The (301) surface of Hf2CuSn2 in P4/mbm was studied in ML-r²SCAN, where its surface energy equals 1.08 J/m2.
The (013) face of Ga2Y6S in P2_1/c, #14 was studied in ML-r²SCAN, where its surface energy equals 1.06 J/m2.
The (10-13) surface of Ta2Si in P63/mmc was studied in ML-r²SCAN, where its surface energy equals 2.55 J/m2.
The (10-11) face of PtHf3C in P-3m1, #164 was studied in ML-r²SCAN, where its surface energy equals 2.07 J/m2.
The (10-10) face of ZnPd6Si in P-6m2, #187 was studied in ML-r²SCAN, where its surface energy equals 1.37 J/m2.
Within ML-r²SCAN, the (001) face of RhPt2Ni5Co3Y5 in P4/nmm, #129 is found to have a surface energy of 1.42 J/m2.
Within ML-r²SCAN, the (211) face of ZnRhLi2 in F-43m, #216 is found to have a surface energy of 1.16 J/m2.
The (001) face of Ir2Al2Li in Immm, #71 was studied in ML-r²SCAN, where its surface energy equals 1.35 J/m2.